To the reader: each result here is what a machine-learned model estimates the named functional would give, not a calculation or measurement. Some random noise has been added.

With surrogate HSE06, the Eb (neutral defects, energy released on pairing) for La on Ge's site next to Na on Ge's site in diamond-cubic Ge (Fd-3m) is 2.9 eV.
Turning to a single tantalum interstitial bound to a single InV defect in germanium (remark: all defects neutral), the surrogate HSE06 interstitial-to-cluster binding energy amounts to 2.6 eV.
The surrogate HSE06 full dissociation energy (cost of separating the cluster into a vacancy and individual dopants, all neutral) for a vacancy whose nearest neighbours include one Sn and two As in diamond cubic Si (Fd-3m) is 4.5 eV.
Note on the Se_Si substitutional defect at the interface of Si3Ge (001) with an overlayer of a-HfO2 (remark: an idealized interface; a learned potential made the glass): best-site segregation energy (interface minus semiconductor interior) with surrogate r2SCAN is -0.98 eV.
For an extra cobalt atom between lattice sites at the buried interface of Rh2Si (Co2Si type)-covered Si (111) (remark: an idealized interface), the best-site segregation energy (interface minus semiconductor interior) at the surrogate r2SCAN level of theory is -2.98 eV.
Result for Au (001) on VN (110) (rock salt structure) with nitrogen impurities at 2.8e14 cm⁻² where the two meet (remark: not checked against measurements), surrogate r2SCAN level, work of adhesion (energy per area to part the interface into relaxed surfaces, leaving the impurity where the energy is lower): about 0.9 J/m^2.
For Cr on Si's site next to interstitial Ta in zinc-blende SiGe (F-43m, an ordered alloy), surrogate HSE06 gives the E_b for neutral pair from neutral constituents (positive means attraction) as 2.3 eV.
According to surrogate r2SCAN, the interfacial dopant segregation energy for interstitial aluminum located at the Si (110)/ScNi2Ga boundary (remark: an idealized interface) equals -2.9 eV.
[surrogate HSE06] The binding energy (positive if they attract) (between neutral defects) for a pair made of an Au interstitial defect and a B interstitial defect in zircon-type ZrSiO$_4$ is 2.0 eV.
In the case of an interface holding 12.1 atoms of nitrogen per square nanometre between Al (001) and SrVO3 (110) (cubic perovskite structure) (remark: this method has passed no lab check, and failed one on pairs that react), the relaxed separation work from surrogate r2SCAN+rVV10 is about 2.08 J/m^2.
Going by surrogate HSE06, the binding energy (positive if they attract) (between neutral defects) for a complex of a substitutional gallium impurity at the silicon site and a substitutional copper impurity at the germanium site in zinc blende Si0.5Ge0.5 (F-43m, ordered alloy) should be about 0.5 eV.
For the copper interstitial in the interfacial region of ZrMo2/Si (111) (remark: an idealized interface), surrogate r2SCAN gives the segregation energy (negative when the best interface site is more stable than a site inside the semiconductor) as -0.96 eV.
Surrogate r2SCAN puts the solute segregation energy (energy with the dopant at its preferred interface site less that with it in the semiconductor) for a single scandium interstitial at the junction of YGa6 (relaxed from COD 1523759) and Ge (001) (remark: an idealized interface) at about -1.4 eV.
In this work, the segregation energy (negative when the best interface site is more stable than a site inside the semiconductor) for a single nickel interstitial at the Si (111) face beneath a layer of ReSi (remark: an idealized interface) at the surrogate r2SCAN level is -1.6 eV.
Turning to an extra chlorine atom between lattice sites attached to a single BV defect in elemental silicon-I (remark: all defects neutral), the surrogate HSE06 stepwise interstitial binding energy amounts to 4.9 eV.
In surrogate HSE06, the binding energy for neutral defects (positive means attraction) associated with a vacancy of Ti next to Fe on Ti's site in anatase TiO2 (I41/amd) is about 0.60 eV.
